Surrogate-model predictions

## hexagonal La2O3 (P-3m1), Li substituting for La and Ge at a site normally held by La on neighbouring sites
estimated HSE06 results
binding energy of the complex formed via Ge_La(+1) + Li_La(0) → Ge_La–Li_La(+1): 0.62 eV

## polar orthorhombic HfO2, Hf vacancy directly beside Re occupying one Hf site
estimated HSE06 results
remark: shallow levels aren't counted
depth of the -2/-3 level below the CBM: 2.53 eV

## hafnon, HfSiO4, first-neighbour pair formed by the Ge-on-Si substitution and Cd on the Si sublattice
estimated HSE06 results
remark: shallow levels aren't counted
0/-1 ionization level above the VBM: 1.31 eV

## beta-silicon nitride, vanadium interstitial paired with the Cr interstitial
ML-predicted hybrid DFT (HSE06) results
binding energy Eb (> 0 is attractive) for (Crᵢ–vanadiumᵢ)⁰ formed from Crᵢ⁰ + vanadiumᵢ⁰: 1.56 eV

## diamond cubic Si, nearest-neighbor pair of Cd at a Si site and an Al_Si substitution
ML-estimated HSE06 results
binding energy for all-neutral constituents: 1.25 eV

## α-Al2O3, Sn occupying one Al site paired with Cu at an interstitial site at nearest-neighbour distance
ML-estimated HSE06 results
binding energy (positive if they attract) (between neutral defects): 3.14 eV

## hexagonal GaN, Sr_Ga substitutional defect adjacent to the Mo-on-Ga substitution
ML-estimated HSE06 results
pair binding energy at total charge +2: 1.52 eV

## rutile GeO2 (P42/mnm), Li_i defect with an extra Li atom between lattice sites as its nearest neighbour
ML-predicted HSE06 results
binding energy (positive if they attract) (Fermi level at the conduction band's bottom): -0.09 eV